ML-DFT-HSE06 predicts that C2F2O6Pb2Ra in R-3m, no. 166 has an estimated bandgap of 5.30 eV. ML-DFT-HSE06 gives K2Se3Ti in C2/c, no. 15 an estimated bandgap of 1.66 eV. ML-DFT-HSE06 predicts that TlZn14AgS8O8 in P-1 has an estimated bandgap of 1.54 eV. ML-DFT-HSE06 gives LaO6PuRb2 in Fm-3m, no. 225 an estimated bandgap of 3.31 eV. ML-DFT-HSE06 gives Ca6O15Se2V2Zn in P-1, no. 2 an estimated bandgap of 3.24 eV. ML-DFT-HSE06 predicts that Co5O12Yb3 in Ia-3d, no. 230 has an estimated bandgap of 3.46 eV. ML-HSE06+D3 gives Cd2Cs4PbSn in Amm2, no. 38 an estimated bandgap of 0.60 eV. ML-DFT-HSE06 predicts that Y6PTe3Se2 in C2/m has an estimated bandgap of 0.00 eV.